Estimates, from a fitted model

Columns: ML-estimated electron affinity E_A [eV]; ML-estimated T_m [K]; ML-estimated Debye θ [K]; ML-estimated static dielectric constant
AgY2AsSe2 (I-4m2) | 3.47, 1586, 238, 15.6
KLi2As | 1.74, 1074, 317, 11.0
CsAg | 1.68, 576, 94.6, 8.2
CsK2As | 0.90, 870, 157, 15.2
NaCl0.94Br0.06 | 0.79, 1024, 304, 5.8
monoclinic Cs3Ta2Se11 (P2_1/c, No. 14) | 2.97, 983, 130, 9.8
Ba0.15Pb0.85Se | 3.78, 1301, 175, 162
H10PbC3Br3N5 | 3.03, 492, 199, 8.0
H6I3SnNO | 3.36, 522, 149, 9.2
Al14As2C9 | 2.98, 2094, 686, 16.1
ErRbCdTe3 | 1.94, 1302, 144, 12.2
GeH6CI3N | 3.76, 493, 156, 6.0
As0.4P1.6Se3 | 3.91, 650, 171, 10.2
K4SmF7 | -0.46, 1217, 289, 6.4
Al4PdSeS6 | 4.56, 1467, 297, 8.4
SrTe0.85S0.15 | 2.34, 2030, 216, 10.1
orthorhombic PtSe (Pnma, No. 62) | 4.91, 1476, 195, 15.2
Rb3SrPd3 | 1.76, 772, 137, 10.7
orthorhombic AgPSe2 (Pnma, No. 62) | 4.23, 756, 175, 15.3
MnSi2 | 3.72, 1498, 729, 39.8
Sn0.98Hf0.02O2 | 5.94, 2176, 551, 12.7
Cd0.98Hg0.02Se | 4.93, 1477, 180, 9.9
GeO | 3.72, 1023, 380, 14.2
CH5N2GeBr3 | 3.46, 452, 180, 4.83
CsTl3Cl4 | 1.90, 665, 124, 20.0
Rb3CaZn2Sb3 | 1.59, 1095, 186, 12.9
As2Se5 | 4.05, 512, 159, 11.6
HfNbN3 | 3.62, 2284, 489, 53
HfMgTe3 | 4.21, 1440, 194, 24.1
Ru0.03As1.94Te2.205Se0.735 (C2/m) | 4.49, 668, 185, 169